Approximate values from a learned model for known or invented materials (not first-principles results)

With ML-r2SCAN0, we obtain for Fe₆SiGe₆ [I4̄m2] a predicted band gap of 0.35 eV.
Calculations on the magnesium iron tantalum oxide Mg₂FeTaO₆ [R3] with ML-r2SCAN+U and HSE06 yield an electronic permittivity of 4.23.
With ML-DFT-LDA, we obtain for a neutral vacancy on the Zn sublattice in Y-Pt-Zn compound YPt₄Zn₈ [I4/mmm] (Zn-rich growth conditions) a defect formation energy of 1.07 eV.
Calculations on trigonal SnSe₂(0001)/monoclinic TaON(100) with ML-r2SCAN+rVV10 with HSE06 band edges yield a valence offset (film less substrate) of 1.16 eV.
With ML-r2SCAN meta-GGA, we obtain for MoIrB [Pnma] a plasma frequency of 2.44 eV.
With ML-r2SCAN meta-GGA, we obtain for gamma-CaSO₄ [P6₄22] a mean lattice thermal conductivity with one isotope of each element at 300 K by the Boltzmann equation in r2SCAN of 2.72 W/(m K).
With ML-r2SCAN meta-GGA, we obtain for Au2Hg3 [P4132] a plasma frequency of 4.25 eV.
With ML-r2SCAN with HSE06's shift, we obtain for amorphous silicon gallium bismuth oxide (Si₀.₇Ga₀.₂₅Bi₀.₀₅O₁.₈₅) (remark: a learned potential made the glass; this method failed a lab check) a predicted Tauc gap of 5.14 eV.
Calculations on a KTaO₃/Ca₀.₅Pb₀.₅Sn₀.₂₅Ti₀.₇₅O₃ heterostructure (substrate: BaZr₀.₅Sn₀.₅O₃(001)) with an ML model of a dielectric-dependent hybrid+SOC (remark: this method failed a lab check) yield an electron barrier from the first layer into the second of -0.19 eV.
Calculations on the strontium yttrium ruthenium oxide Sr₂YRuO₆ [P2₁/c] (300 K) with ML-r2SCAN meta-GGA yield an isotopically pure lattice thermal conductivity of 3.3 W/(m K).
Calculations on Lu5Sc3Fe3Ge6 [P4/mmm] with ML-r2SCAN meta-GGA yield a predicted band gap of 0.00 eV.
With ML-r2SCAN meta-GGA, we obtain for amorphous SiO2/HfO2 with an oxide layer of 50% Ac and 50% Sr (remark: a learned potential made the glass; this method failed a lab check; the HfO2 is largely crystalline) a threshold shift of -0.920 V.